CsNbSe₂ (P6₃/mmc) / ML-r2SCAN / shear modulus: 37 GPa
CsO₁₁UV₃(011) (P2₁/c) / ML-r2SCAN / surface energy: 0.4 J/m2
N₃Nb₂Ti₂ (C2/m) / ML-r2SCAN / phonon-limited resistivity at 300 K: 39 μΩ cm
B₄Ni₅Y₂ (C2/m) / ML-r2SCAN / estimated band gap: 0.0 eV
O₈Sr₃U₂ (Cmmm) / ML-r²SCAN+U / estimated band gap: 2.0 eV
niobium digermanide/zinc oxide (0001̄) / ML-r²SCAN with HSE06 band edges (remark: this method failed a lab check) / electron barrier: 0.2 eV
Sr3Fe on amorphous HfO2 / ML-r2SCAN (remark: a learned potential made the glass; this method failed a lab check) / effective work function: 3.2 eV
molybdenum(110)/titanium carbide (001) (rock salt type) / ML-r²SCAN+rVV10 (remark: this method failed a lab check) / work of separation: 3.9 J/m²
gallium arsenide (100)/bismuth germanate (100) heterointerface / ML-r²SCAN+rVV10 with HSE06 band edges / valence offset (film less substrate): 2.6 eV
Sr2La4Ti4CuSn8Ir2 (Amm2) / ML-PBEsol / phonon-limited resistivity at 300 K: 133 μΩ cm
Ni3Sb on ZnO(0001) / ML-r²SCAN with HSE06 band edges (remark: this method failed a lab check) / electron barrier: -0.2 eV
C7H5NdO7S (P-1) / ML-r²SCAN+rVV10 / shear modulus: 17 GPa
La₀.₅Y₀.₅Al₀.₇₅Sc₀.₂₅O₃/potassium niobate heterostructure (substrate: SrTiO₃(001)) / an ML model of a dielectric-dependent hybrid+SOC (remark: this method failed a lab check) / electron barrier from the first layer into the second: -3.8 eV
interface between crystalline rhodium and a-ZrO₂, with 4.5 interfacial O atoms per nm² / ML-r2SCAN (remark: a learned potential made the glass; this method failed a lab check) / effective work function: 5.5 eV
60.1SiO₂-19.6Sc₂O₃-20.3Ta₂O₅ glass (mol%) / ML-r2SCAN (remark: a learned potential made the glass) / formation energy: -3.1 eV/atom
Ba₂S₄Ti (P4₂/ncm) / ML-r2SCAN / mean lattice thermal conductivity with one isotope of each element at 300 K by the Boltzmann equation in r2SCAN: 1.0 W/(m K)
78.6La₂O₃·14.3ZnO·7.1SrO glass / ML-r2SCAN (remark: a learned potential made the glass) / static dielectric constant: 26
a-Ge₀.₆Al₀.₄O₁.₁N₀.₄₇/InGaAs₂ / ML-r²SCAN with hybrid band edges (remark: a learned potential made the glass; this method failed a lab check) / electron barrier: 1.8 eV
Ag (silver) (Fm3̄m), isolated Cu impurity / ML-r2SCAN / heat of solution from its element: 0.4 eV
AuMo₃N₄ (C2/m) / ML-r²SCAN, quasi-harmonic to first order / mean linear thermal expansion at 300 K by r2SCAN: 6 10⁻⁶/K
51SrO-49GeO₂ glass (mol%) / ML-r²SCAN+rVV10 (remark: a learned potential made the glass) / density: 4.5 g/cm³
trirutile iron tellurate / ML-r²SCAN+U and HSE06 / static permittivity: 16
MgPtZn₂(331) (F4̄3m) / ML-r2SCAN / surface energy: 1.1 J/m2
Cl₆GaTl (P1̄) / ML-r²SCAN+rVV10 / bulk modulus: 16 GPa